A fitted model's guesses (not simulated directly).

ML-r2SCAN meta-GGA predicts that TcFe8 [Fmmm] has a bulk modulus of 179 GPa.

an ML model of a dielectric-dependent hybrid + spin-orbit coupling predicts that a β-Al1.25Ga0.75O3/β-Al0.5In0.25Ga1.25O3 heterostructure, pseudomorphic on β-Al0.25In0.25Ga1.5O3(−201) (remark: this method failed a lab check) has a conduction band offset of the second layer with respect to the first layer of -0.7 eV.

ML-r2SCAN meta-GGA gives DyBO3 [P21/m] an isotropic average of the lattice thermal conductivity tensor at room temperature without isotopic disorder (phonon Boltzmann equation, r2SCAN meta-GGA) of 5 W/(m K).

ML-DFT (PBEsol) gives Hf2CuGe(110) [Amm2] a workfunction of 4.3 eV.

an ML model of the study of adsorption in HSE06+D4 (starting from r²SCAN+rVV10's structures) predicts that YW3B(100) [Pm-3m] has a HSE06-D4 Ead of S of -3.8 eV.

ML-DFT (PBEsol) predicts that Sr6Lu2Al4O15(101) [C2] has a γ_surf of 1.3 J/m^2.

ML-r²SCAN+rVV10 with HSE06 band edges predicts that a rhombohedral Sr2NBr (0001)/rhombohedral CuInO2 (01-12) junction has a valence band offset of the film with respect to the substrate of -0.4 eV.

an ML model of a dielectric-dependent hybrid + spin-orbit coupling predicts that a BaHf0.75Ti0.25O3/BiAlO3 heterostructure, pseudomorphic on BaSnO3(001) (remark: this method failed a lab check) has a valence band offset of the first layer with respect to the second layer of -0.7 eV.

ML-r²SCAN+rVV10 predicts that 1L-GeS/WSi2 (110) has an energy per unit area to separate the interface into unrelaxed slabs of 1.6 J/m^2.

ML-HSE06 + spin-orbit coupling gives AlAs0.1875P0.8125/In0.5Al0.5As0.0625P0.9375 on In0.125Ga0.875As(001) (remark: this method failed a lab check) a valence band offset of the first layer with respect to the second layer of 0.0 eV.

ML-r²SCAN+rVV10 gives Se-Te-Ge glass (39 at.% Te and 4 at.% Ge, balance Se) (remark: a learned potential made the glass) a ρ of 5.0 g/cm^3.

ML-HSE06 hybrid DFT gives Ba3LaInS6 [R-3c] a predicted band gap Eg of 3.3 eV.

ML-r²SCAN+rVV10 gives Sc2Ga2TeRuS9 [P4/mmm] a formation energy of -1.0 eV per atom.

ML-r2SCAN meta-GGA predicts that Ti3W2B4 [Immm] has a predicted band gap Eg of 0.0 eV.

ML-r2SCAN meta-GGA predicts that W3Ba on SiO2 (remark: a learned potential made the glass) has a work per unit area to separate the interface without relaxation of 2.0 J/m^2.

ML-r²SCAN+rVV10 predicts that tetragonal Cr5B3 (101) covered by body-centered cubic Nb (111), fit 3 (remark: this method failed a lab check) has a work of separation of 5.2 J/m^2.

ML-HSE06 hybrid DFT predicts that Zr4Si2BN9 [Cmc21] has an optical permittivity ε_opt of 7.1.

ML-r²SCAN+rVV10 gives the CuF(OH) bilayer (remark: this method failed a lab check) a work of separation of 0.86 J/m^2.

ML-r²SCAN+rVV10 predicts that the Nb3SiTe6 bilayer (remark: this method failed a lab check) has a work of separation of 0.36 J/m^2.

ML-HSE06 + spin-orbit coupling predicts that In0.8125Ga0.1875As0.5625P0.4375/AlAs0.5625Sb0.4375 on GaAs(001) (remark: this method failed a lab check) has a conduction band offset of the second layer with respect to the first layer of 0.4 eV.

ML-HSE06 + spin-orbit coupling gives In0.4375Ga0.5625As/In0.25Al0.75As0.25P0.75 on AlP0.875Sb0.125(001) (remark: this method failed a lab check) a conduction band offset of the second layer with respect to the first layer of 0.2 eV.

ML-r²SCAN+rVV10 with HSE06 band edges predicts that a Ti (0001)/ZnGa2O4 (001) stack has a Schottky barrier to the conduction band of 0.3 eV.

ML-r2SCAN meta-GGA predicts that Sb2As2Te3 [R-3m] has a predicted band gap Eg of 0.0 eV.

ML-r2SCAN meta-GGA predicts that a neutral Mg vacancy in Mg6PdCu [I4/mmm] (Mg-rich) has a formation energy E_f of 0.7 eV.